ML-r²SCAN gives La2ScSnS (P4/mmm, tetragonal) an optical reflectivity R at 650 nm of 44.2 %.
ML-r²SCAN gives Ga3Ag (Pmmn) an optical reflectivity R at 650 nm of 80.6 %.
ML-r²SCAN predicts that MgCuPd5F3 (R3m, rhombohedral) has an optical reflectivity R at 650 nm of 50.7 %.
ML-r²SCAN predicts that Sc3RuPd2Al3 (P-62m, hexagonal) has an optical reflectivity R at 650 nm of 49.8 %.
ML-r²SCAN gives Zr3PtS (C2/c) an optical reflectivity R at 650 nm of 55.5 %.
ML-r²SCAN predicts that Nb3YB7 (Cmcm) has an optical reflectivity R at 650 nm of 53.6 %.
ML-r²SCAN predicts that MnAu7 (Fm-3m, cubic) has an optical reflectivity R at 650 nm of 75.0 %.
ML-r²SCAN gives UNb2Si2 (R-3m, rhombohedral) an optical reflectivity R at 650 nm of 54.1 %.